Estimated by a model fitted to DFT

At the ML-r2SCAN+rVV10 level, P63mc GaN(11-20) on Pm-3m LaAlO3(110) shows an ideal work of separation of 1.7 J m⁻².
At the ML-r2SCAN+rVV10 level, a Gd2BiO2(103)/LaCuO2(01-12) stack (remark: this method failed a lab check: work of separation) shows an ideal work of separation of 1.02 J m⁻².
According to ML-r2SCAN+rVV10, Pbam Y4C5(110) on Immm Nb3B4(001) has an ideal work of separation of 2.87 J m⁻².
At the ML-r2SCAN+rVV10 level, an AlP(111)B/TlSbTe2(0001) stack shows an ideal work of separation of 0.3 J m⁻².
According to ML-r2SCAN+rVV10, Cmcm CaPtO3(010) on R-3m BaTiF6(01-12) has an ideal work of separation of 1.32 J m⁻².
At the ML-r2SCAN+rVV10 level, a B13C2(0001)/Ta2O5(100) stack (remark: this method failed a lab check: work of separation) shows an ideal work of separation of 2.92 J m⁻².
According to ML-r2SCAN+rVV10, Fm-3m Ca(111) on P4/mbm Nb3Si2(100) has an ideal work of separation of 2.01 J m⁻².
At the ML-r2SCAN+rVV10 level, a Ti8C5(01-12)/SrTiN2(001) stack (remark: this method failed a lab check: work of separation) shows an ideal work of separation of 0.9 J m⁻².
At the ML-r2SCAN+rVV10 level, an AlSb(110)/RbCaF3(100) stack shows an ideal work of separation of 0.57 J m⁻².
At the ML-r2SCAN+rVV10 level, a DyH2(111)/4H SiC(0001)A stack (remark: this method failed a lab check: work of separation) shows an ideal work of separation of 3.15 J m⁻².
At the ML-r2SCAN+rVV10 level, a MgPd(111)/ZnF2(100) stack (remark: this method failed a lab check: work of separation) shows an ideal work of separation of 1.26 J m⁻².
At the ML-r2SCAN+rVV10 level, a TiRe(100)/Ba3SiO5(001) stack (remark: this method failed a lab check: work of separation) shows an ideal work of separation of 1.62 J m⁻².
At the ML-r2SCAN+rVV10 level, Imm2 Cu2GeTe3(010) on R3m GeTe(11-20) (remark: this method failed a lab check: work of separation) shows an ideal work of separation of 0.7 J m⁻².
At the ML-r2SCAN+rVV10 level, Fd-3m LaNi2(100) on F-43m AlAs(100) (remark: this method failed a lab check: work of separation) shows an ideal work of separation of 2.49 J m⁻².
At the ML-r2SCAN+rVV10 level, a TaNi2(110)/ScAs(100) stack shows an ideal work of separation of 2.7 J m⁻².
At the ML-r2SCAN+rVV10 level, a CoGe2(110)/Co2MnGe(110) stack shows an ideal work of separation of 3.19 J m⁻².
According to ML-r2SCAN+rVV10, a LaGa2(0001)/hexagonal BN(0001) stack (remark: this method failed a lab check: work of separation) has an ideal work of separation of 0.61 J m⁻².
At the ML-r2SCAN+rVV10 level, a MnF2(101)/hexagonal Si3N4(10-10) stack shows an ideal work of separation of 1.67 J m⁻².
At the ML-r2SCAN+rVV10 level, a TaNi2(110)/cubic ZnS(100) stack (remark: this method failed a lab check: work of separation) shows an ideal work of separation of 2.36 J m⁻².
At the ML-r2SCAN+rVV10 level, a HoRh(100)/CuInS2(110) stack (remark: this method failed a lab check: work of separation) shows an ideal work of separation of 2.55 J m⁻².
At the ML-r2SCAN+rVV10 level, TiSi-terminated Ti5Si3(0001) covered by V(110) (remark: this method has passed no lab check, and failed one on pairs that react) shows an ideal work of separation of 4.47 J m⁻².
At the ML-r2SCAN+rVV10 level, a LuRh2(100)/Cr5B3(001) stack shows an ideal work of separation of 4.66 J m⁻².
At the ML-r2SCAN+rVV10 level, Pnnm RuSb2(110) on P-1 CaGe2O5(100) shows an ideal work of separation of 0.54 J m⁻².
According to ML-r2SCAN+rVV10, Fm-3m Cu(110) on Fm-3m AgCl(110) (remark: this method failed a lab check: work of separation) has an ideal work of separation of 1.74 J m⁻².
According to ML-r2SCAN+rVV10, a Ba4Sb2O(001)/SrO(100) stack has an ideal work of separation of 0.56 J m⁻².
At the ML-r2SCAN+rVV10 level, a Ti3AlC2(0001)/PdCu3(111) stack shows an ideal work of separation of 4.38 J m⁻².
At the ML-r2SCAN+rVV10 level, Pm-3m SrTl(110) on I4/mmm In(110) shows an ideal work of separation of 1.28 J m⁻².
According to ML-r2SCAN+rVV10, Pm-3m CsCl(110) on Pn-3m Ag2O(110) has an ideal work of separation of 0.75 J m⁻².
According to ML-r2SCAN+rVV10, a BaNbO3(110)/Pt2Si(101) stack has an ideal work of separation of 1.42 J m⁻².
According to ML-r2SCAN+rVV10, a Ca(100)/La2O2S(01-11) stack (remark: this method failed a lab check: work of separation) has an ideal work of separation of 1.05 J m⁻².
At the ML-r2SCAN+rVV10 level, a PdTe(10-10)/YPd3(110) stack shows an ideal work of separation of 2.46 J m⁻².
According to ML-r2SCAN+rVV10, Pm-3m LiTl(110) on Pnma PtSi(101) has an ideal work of separation of 2.03 J m⁻².